# Neural-network predictions for real and hypothetical materials (not first-principles results)

Sr12Ti5Al10Pt6 (I4_1md) by ML-DFT (r2SCAN) -> second-order elastic constant C11 82 GPa
Ca2ErTcO6 (P4_2/mmc) by ML-DFT (r2SCAN) -> real dielectric function ε_1(633 nm) 5
Ca5LaAl6 (Cmmm) by ML-DFT (r2SCAN) -> average acoustic velocity 3.6 km/s
Li2Sc2B2TeO10 (P2_1/c) by ML-DFT (r2SCAN) -> second-order elastic constant C13 84 GPa
Cr4V2PS (P2/m) by ML-r2SCAN+rVV10 -> N(E_F) 0.58 per eV per atom
Pd3Nb7 (C2/m) by ML-DFT (r2SCAN) -> plasmonic FOM (−Re ε/Im ε) at 633 nm 0.3
Na2CaVCl6 (R3) by ML-r2SCAN+U+rVV10 -> highest zone-center longitudinal optical phonon frequency 319 1/cm
ZnGeN2(010)/SnO2(110) by ML-r2SCAN+rVV10 -> interface dipole potential -0.8 eV
Ca3Cu4Sn2 (C2/m) by ML-DFT (r2SCAN) -> interband part of Im ε(ω) at a photon energy of 1 eV 29
GeAs4S8 (F-43m) by ML-DFT (r2SCAN) -> vibrational Helmholtz energy A_vib at 100 K 32 meV/atom
CeMgCu (P-62m) by ML-DFT (r2SCAN) -> wavelength of the dip in R(λ) 419 nm
Cs2RbNiPd2Cl9 (P-1) by ML-r2SCAN + SOC -> r²SCAN bandgap including SOC 1.5 eV
HfFeMn3 (Amm2) by ML-DFT (r2SCAN) -> maximum local moment m_max 3.4 μB
SrCa2O3 (Pmn2_1) by ML-r2SCAN, of the electrons alone, at long wavelengths -> refraction index 1.9
Si0.55Ti0.45O1.854N0.098 glass by ML-r2SCAN+rVV10 (remark: a learned potential made the glass) -> average distance between bonded atoms 1.76 Å
YCuZn (P6_3/mmc) by ML-DFT (r2SCAN) -> ratio of absorption cross-section to particle volume for a small sphere suspended in water at wavelengths of 700 to 1350 nm 3.8 μm²/μm³
PtSe (P42/mmc) by ML-DFT (r2SCAN) -> estimated derivative of the band gap with respect to ln V -1.5 eV
Ti4Al3Ni3Rh2Au3 (P4mm) by ML-DFT (r2SCAN) -> universal elastic anisotropy index 2.5
Na4ZnTeO6 (C2) by ML-r2SCAN shifted to the HSE06 gap -> zero-frequency electronic refractive index 1.7
Ca2Co2Sn2C (I4/mmm) by ML-DFT (r2SCAN) -> second-order elastic constant C12 38 GPa
K4SrBr6 (Cmcm) by ML-r2SCAN+rVV10 shifted to the HSE06 gap -> Δn(λ → ∞) 0.009
CsLaCdSe3 (Cmcm) by ML-r2SCAN + SOC -> valence-band spin-splitting strength α_v 0.000 eV Å
CdZnTeSe (R3m), interstitial hydrogen by ML-r2SCAN, against HSE06's band edges -> depth of the defect's deepest level from the nearer band edge 0.5 eV
Sr2AuGeAs2 (Fmmm) by ML-DFT (r2SCAN) -> interband part of Im ε(ω) at a photon energy of 1 eV 11